| crystal | symmetry | system | functional | result |
|---|---|---|---|---|
| rhombohedral AlMg2PPd6 | No. 166 | - | ML-r2SCAN | small-sphere absorption in water over the 700–1350 nm range 4.59 μm²/μm³ |
| trigonal CaF6IrTl | No. 163 | - | ML-r2SCAN | valence-band hole effective mass within the ab plane 18.7 m_e |
| R-3m Sb2Te3(0001) on P-3m1 CaZn2P2(0001) | - | - | ML-r²SCAN+rVV10 with HSE06 band edges | conduction band discontinuity ΔEc (positive if higher in Sb2Te3) -1.62 eV |
| monoclinic FeKOS3Sr | No. 9 | - | ML-r²SCAN+rVV10 | largest site-resolved magnetic moment 3.05 Bohr magnetons |
| NiFe2TaO6 | P1 | at 300 K | ML-r2SCAN | phonon thermal conductivity (κph) 6.1 W/mK |
| monoclinic BaF8Sc2 | No. 12 | - | ML-r2SCAN | estimated band gap including spin-orbit coupling 6.30 eV |
| NaCo2VO6 | Pc | - | ML-r2SCAN | dimensionless Fröhlich coupling strength for electrons 2.23 |
| orthorhombic Mg6SiSn2 | No. 71 | at 300 K | ML-r2SCAN | phonon thermal conductivity (κph) 4.9 W/mK |